# A fitted model's guesses (not calculations)

[ML-r²SCAN] Sr4RhNbO8 (Cmmm), (110) surface, from the bulk band edges: ionization potential = 3.32 eV
[ML-HSE06] anti-bixbyite trimagnesium diarsenide(111) slab, from the bulk band edges: ionization potential = 4.59 eV
[ML-HSE06] hexagonal Cs3Ir2Cl9(10-11) slab (P63/mmc), from the bulk band edges: ionization potential = 6.26 eV
[ML-r²SCAN] BaBi4Ti4O15 (Cmc21), (100) surface, from the bulk band edges: ionization potential = 6.82 eV
[ML-r2SCAN+U] In2(SeO3)F2 (Pnma), (011) surface, from the bulk band edges: ionization potential = 6.56 eV
[ML-HSE06] orthorhombic Mg2Si5WO15(113) slab (Amm2), from the bulk band edges: ionization potential = 8.81 eV
[ML-r²SCAN] orthorhombic Ca7GeN6(110) slab (Pbcn), from the bulk band edges: ionization potential = 2.70 eV
[ML-HSE06] rhombohedral BeAsO3(10-11) slab (R-3), from the bulk band edges: ionization potential = 7.89 eV
[ML-HSE06] tetragonal NdSrAsO(101) slab (P4/nmm), from the bulk band edges (remark: 4f levels left out): ionization potential = 3.04 eV
[ML-HSE06] monoclinic Rb6Na3TiV2I18(11-2) slab (C2/m), from the bulk band edges: ionization potential = 5.89 eV
[ML-r2SCAN+rVV10] orthorhombic Ba5Sn2P6(010) slab (Pbam), from the bulk band edges: ionization potential = 2.07 eV
[ML-r2SCAN+rVV10] monoclinic C6H16Li2W4N2(001) slab (P21/c), from the bulk band edges: ionization potential = 3.82 eV